ML estimates for materials that may not exist (not first-principles results)

We ran ML-r2SCAN with HSE06 band edges on an O monovacancy (VO) in CaPbCdHfO₆ (space group R3) (remark: further charges may be stable) and found that its transition level above valence band (0/-1) is 3.03 eV.

When N at the Se position (NSe) in Sc₂Se₃ (space group P3̄m1) is calculated with ML-hybrid DFT (HSE06) (remark: further charges may be stable), the transition level above valence band (0/-1) is 0.01 eV.

We ran ML-r2SCAN with HSE06 band edges on La at the Ba position (LaBa) in BaF₂ (space group Fm3̄m) (remark: further charges may be stable) and found that its transition level above valence band (0/-1) is 8.47 eV.

We ran ML-r2SCAN with HSE06 band edges on a Cu monovacancy (VCu) in Cu₂SiO₃ (space group I4/mmm) (remark: further charges may be stable) and found that its transition level above valence band (0/-1) is 0.55 eV.

We ran ML-r2SCAN+rVV10 with HSE06 band edges on K at the Ba position (KBa) in Ba₅Mg₂Ge₃Te₁₀ (space group P4̄2m) (remark: further charges may be stable) and found that its transition level above valence band (0/-1) is 0.10 eV.

We ran ML-r2SCAN+rVV10 with HSE06 band edges on Ag on the Ca site (AgCa) in CaAgTeF (space group P4/nmm) (remark: further charges may be stable) and found that its transition level above valence band (0/-1) is 0.03 eV.

We ran ML-r2SCAN with HSE06 band edges on Sb on Se's site in BeSrZn2O2Se2 (space group P3m1) (remark: further charges may be stable) and found that its transition level above valence band (0/-1) is 1.25 eV.

When N at the S position (NS) in B₂S₃ (space group P6̄c2) is calculated with ML-hybrid DFT (HSE06) (remark: further charges may be stable), the transition level above valence band (0/-1) is 0.91 eV.

When Co at the Np position (CoNp) in Tl₂CaNpS₄ (space group P2/m) is calculated with ML-r2SCAN+rVV10 with HSE06 band edges (remark: further charges may be stable), the transition level above valence band (0/-1) is 0.22 eV.

We ran ML-hybrid DFT (HSE06) on N at the O position (NO) in Ag₂CdO₄ (space group I4₁/a) (remark: further charges may be stable) and found that its transition level above valence band (0/-1) is 2.08 eV.

We ran ML-r2SCAN with HSE06 band edges on O on N's site in Sr2NbN3 (space group C2/c) (remark: further charges may be stable) and found that its transition level above valence band (0/-1) is 2.99 eV.

We ran ML-hybrid DFT (HSE06) on Li at the Cd position (LiCd) in ordered Mg₀.₅Cd₀.₅GeAs₂ (space group I4̄) (remark: further charges may be stable) and found that its transition level above valence band (0/-1) is 0.01 eV.